Estimated by a model fitted to DFT

ML-estimated HSE06 hybrid DFT run on monoclinic HfO2 (P2_1/c), substitutional tin on the hafnium site adjacent to oxygen on the hafnium site (Sn_Hf–O_Hf) (remark: shallow levels aren't counted) finished: trap level Et − Ev (3−/4−) = 4.36 eV
ML-predicted HSE06 hybrid DFT run on GaN, manganese interstitial defect adjacent to a hydrogen interstitial defect (Mn_i–H_i) (remark: shallow levels aren't counted) finished: trap level Et − Ev (+/0) = 2.71 eV
ML-estimated HSE06 hybrid DFT run on low quartz (SiO2), sodium interstitial defect adjacent to a potassium interstitial defect (Na_i–K_i) (remark: shallow levels aren't counted) finished: trap level Et − Ev (2+/0) = 5.13 eV
surrogate HSE06 hybrid DFT run on 2H-WSe2 (P63/mmc), O on Se's site next to Sc on W's site (remark: shallow levels aren't counted) finished: trap level Et − Ev (0/−) = 0.24 eV